Read every value below as a machine-learned estimate of what the stated method would give, not as a calculation or measurement. Some random noise has been added.

Next is a pair of adjacent defects in ZnS (F-43m) comprising the O interstitial and Sb on the S sublattice, where surrogate HSE06 puts the binding energy (cost of moving the two defects far apart, all species neutral) at 1.5 eV.
Checked the surrogate HSE06 neutral-pair binding energy for the 1NN complex of Sb on the Si sublattice with Nb at a site normally held by Ge in SiGe, ordered as zinc blende (the real alloy is random) and got 1.4 eV.
The surrogate HSE06 number for the pair binding energy of an empty In lattice site and the Ti_In substitutional defect side by side in InP (remark: all defects neutral) is 1.1 eV.
Checked the surrogate HSE06 pairing energy (isolated neutral defects minus neutral pair, positive if bound) for the 1NN complex of interstitial Hf with H on the O sublattice in BeO (P63mc) and got 1.7 eV.
The surrogate HSE06 value of the pairwise binding energy for the As_O substitutional defect with As on the O sublattice as its nearest neighbour in anatase TiO2 (remark: all defects neutral) is 1.5 eV.
The segregation energy obtained with surrogate r2SCAN for Al at an interstitial site at the junction of K and Si(001) (remark: an idealized interface) is -1.65 eV.
Based on surrogate HSE06, the pair binding strength (energy by which the neutral pair lies below its separate neutral constituents) for a single As atom replacing O next to one P atom in place of a host O atom in polar orthorhombic HfO2 is estimated at about 1.1 eV.
Within surrogate r2SCAN, the interfacial segregation energy (energy at the preferred interface site, taking the semiconductor interior as zero) for an extra Mn atom between lattice sites at the Ge(001) face beneath a layer of ErSi (CrB type) (remark: an idealized interface) comes to -3.1 eV.
The predicted dopant segregation energy for substitutional Sn on the Si site placed at the ScAg (relaxed from COD 1509537)-on-Si(110) interface (remark: an idealized interface), using surrogate r2SCAN, is about -0.31 eV.
With the surrogate HSE06 functional, the binding energy (energy released when two neutral defects form a neutral pair) for a vacancy left by a missing Ce atom and a single N interstitial on neighbouring sites in fluorite CeO2 works out to about 2.7 eV.
The surrogate r2SCAN result for the minimum segregation energy (interface minus semiconductor interior, at the most favourable site) of In on a host lattice site at the plane of contact between Sc5Sn3 (relaxed from COD 8104090) and Si(001) (remark: an idealized interface) is -1.4 eV.
This section concerns Sn substituting for W immediately neighbouring Cu at an interstitial site in WS2 (P63/mmc), whose pair binding strength (energy by which the neutral pair lies below its separate neutral constituents) in surrogate HSE06 is about 1.1 eV.
System: Cr on the Ga sublattice immediately neighbouring Cu substituting for In in InGaAs2 (P-4m2); functional: surrogate HSE06; pairing energy (isolated neutral defects minus neutral pair, positive if bound): about 0.2 eV.
In surrogate r2SCAN, the work of separation associated with an interface holding 9.8 atoms/nm² of H between Cu(001) and V2O5(001) (shcherbinaite structure) (remark: not checked against measurements) is 0.45 J/m².
Question: For baddeleyite-type HfO2(111) coated with Ag(111), with an amount of Cl equivalent to 0.71 ML at the boundary (remark: this method failed a lab check: a work of adhesion's change between two substrates), what is the impurity-modified work of separation in surrogate r2SCAN+rVV10? Answer: 0.56 J/m².
According to surrogate HSE06, the pair binding energy (neutral charge states, negative if unbound) for one La atom in place of a host C atom in the first coordination shell of one Al atom in place of a host C atom in C equals about 3.3 eV.
Surrogate r2SCAN predicts the bulk-to-interface transfer energy (dopant energy at the best interface site minus that in the semiconductor) for one Nb atom in an interstitial position at the plane of contact between Ta2Ni and Si(001) (remark: an idealized interface) to be -1.9 eV.
With exchange and correlation described by surrogate r2SCAN, the segregation energy (best interface site versus semiconductor bulk, negative values favour pile-up) for an extra Al atom between lattice sites placed at the NiB-on-Si(110) interface (remark: an idealized interface) is -2.78 eV.
